Ac9Sc6Ta2V10S25 [C2/m, monoclinic]
functional: ML-r2SCAN
net magnetic moment μ: 0.001 μB per atom

WPt6Ag intermetallic [P4/mmm, tetragonal]
functional: ML-r2SCAN
D(EF): 0.597 per eV per atom

P4_2/mmc PtS (101) grown on I4/mmm Ba2ZrS4 (001)
functional: ML-r²SCAN+rVV10
shortest interfacial contact distance: 2.41 Å

P6_3/mmc Ti2AlC (0001)/Fm-3m CaO (100) Schottky contact, lattice match 2
functional: ML-r²SCAN+rVV10 with HSE06 band edges
remark: this method failed a lab check
Schottky barrier height for holes: 4.35 eV

Sr2BiZn7 intermetallic [P-4m2, tetragonal]
functional: ML-r2SCAN
theoretical density: 6.46 g/cm^3

Be2PbGeAs4 [I-4, tetragonal]
functional: ML-r²SCAN shifted to the HSE06 gap
ideal solar cell efficiency for a 0.5 μm thick absorber with direct absorption only: 13.7 %

scandium bismuth nitride (ScBiN) [I4/mmm, tetragonal]
functional: ML-r²SCAN+rVV10
net magnetic moment μ: 0.000 μB per atom

rhodium niobium sulfide (RhNb3S6) [P6_322, hexagonal]
functional: ML-r2SCAN
cohesive energy per atom: 5.45 eV atom⁻¹